| compound | theory | remark | CBM of β-Al1.5In0.5O3 relative to β-AlGaO3 [eV] |
|---|---|---|---|
| β-AlGaO3/β-(Al0.75In0.25)2O3 heterojunction (substrate: β-Al1.25Ga0.75O3(−201)) | an ML model of a dielectric-dependent hybrid with spin–orbit coupling | this method failed a lab check | 0.00 |